Estimated by a model fitted to DFT

* ferroelectric orthorhombic HfO2, complex of Sc in place of one Hf atom and Sn on the Hf site: ML-HSE06 (remark: shallow levels aren't counted) transition level above valence band (-1/-3) 4.77 eV
* wurtzite GaN, interstitially diffusing O with charge +2: surrogate r2SCAN hopping barrier for long-range diffusion 1.86 eV
* ZrO2 in P42/nmc, interstitial Ru atom [+1], tetragonal: surrogate HSE06 migration energy 2.43 eV
* wurtzite AlN, Fe_Al-C_i pair: surrogate HSE06 reaction energy gain for Fe_Al(0) + C_i(+4) → Fe_Al–C_i(+4) 0.1 eV
* sphalerite ZnTe, Y on Zn's site next to interstitial Te: surrogate HSE06 stabilization energy of the pair in Y_Zn(-1) + Te_i(0) → Y_Zn–Te_i(-1) 0.58 eV
* Al2O3, Y interstitial carrying total charge +1, θ-phase: surrogate r2SCAN activation energy for migration 0.94 eV
* CaF2 in Fm-3m, H interstitial in the first coordination shell of Al substituting for Ca: ML-HSE06 binding energy (positive if they attract) (Al_Ca(-1) + H_i(-1) → Al_Ca–H_i(-2)) 0.28 eV
* α-quartz GeO2 in P3121, Mo_Ge-Zr_Ge pair: ML-predicted HSE06 complex binding energy, Mo_Ge(+2) + Zr_Ge(0) → Mo_Ge–Zr_Ge(+2) 0.3 eV
* HfSiO4 in I41/amd, C in place of one O atom next to F replacing an O atom: ML-predicted HSE06 binding energy (positive if they attract) (Fermi level at the conduction band's bottom) -0.24 eV
* diamond cubic Si, extra Li atom between lattice sites adjacent to a single F interstitial: surrogate HSE06 binding energy of the complex formed via F_i(+1) + Li_i(+1) → F_i–Li_i(+2) -0.14 eV
* β-Ga2O3, yttrium atom occupying a gallium site beside a Mo_Ga substitution: ML-predicted HSE06 (remark: shallow levels aren't counted) +1/0 ionization level above the VBM 3.14 eV
* rutile SnO2, complex of Sb replacing a Sn atom and a K_i interstitial: estimated HSE06 charge-conserving binding energy for Sb_Sn(+1) + K_i(+1) → Sb_Sn–K_i(+2) -0.34 eV
* rhombohedral LaAlO3, nearest-neighbor pair of a missing oxygen atom and molybdenum at a lanthanum site: surrogate HSE06 (remark: shallow levels aren't counted) +2/+1 charge-state transition energy above the VBM 3.47 eV
* diamond-cubic Ge, Te atom occupying a Ge site paired with interstitial K: surrogate HSE06 (remark: shallow levels aren't counted) E(+3/+1) − E_VBM 0.47 eV
* SiGe, ordered as zinc blende (the real alloy is random), one Se atom in place of a host Si atom with interstitial N as its nearest neighbour: ML-HSE06 binding energy at E_F = the valence band's top 0.48 eV
* SiC, -1 state of F_C bound to a nearest-neighbour C vacancy, 3C: ML-estimated HSE06 energy barrier for diffusion (excluding formation) 3.98 eV